Rough figures, taken from calculations and perturbed at random

Formula; System; Method; Charge-state transition level (1+/0) under the CBM [eV]
alpha-quartz silica; Cu_i-Ga_Si pair; approximate HSE; 5.3